Estimates, from a fitted model

Answer: the room-temperature ML-estimated band gap of Al1.02In1.96Ga0.9384Pd0.0816P4 is 2.15 eV.
Answer: the room-temperature ML-estimated lattice thermal conductivity of AlNb is 31.2 W/(m K).
Answer: the room-temperature ML-estimated melting temperature T_m of KHo2S2 is 1988 K.
Answer: the room-temperature ML-estimated formation enthalpy of Cd4O is -0.41 eV/at..
Answer: the room-temperature ML-estimated volume per atom of LiSi3V is 12.6 Å³.
Answer: the room-temperature ML-estimated band gap of Na2MoO3.2S0.8 is 3.94 eV.
Answer: the room-temperature ML-estimated volume per atom of Al7Cu3O13Cl is 9.8 Å³.
Answer: the room-temperature ML-estimated highest phonon frequency of Br3I is 248 cm^-1.
Answer: the room-temperature ML-estimated static dielectric constant of Ba2TbNb0.95Sb0.05Ce0.016O6.032 is 28.6.
Answer: the room-temperature ML-estimated volume per atom of SeRh2 is 15.9 Å³.
Answer: the room-temperature ML-estimated highest phonon frequency of Co2SrSO6 is 1172 cm^-1.
Answer: the room-temperature ML-estimated rigidity modulus of Co0.6Ru0.4Si is 145 GPa.
Answer: the room-temperature ML-estimated Debye temperature Θ_D of Nb0.752Sc0.048CoSb is 358 kelvin.
Answer: the room-temperature ML-estimated band gap of RbGaI4 (P21/c, no. 14) is 2.45 eV.
Answer: the room-temperature ML-estimated static dielectric constant of Rb0.9Cs0.1Br is 4.20.
Answer: the room-temperature ML-estimated Debye temperature Θ_D of W3Ir is 334 kelvin.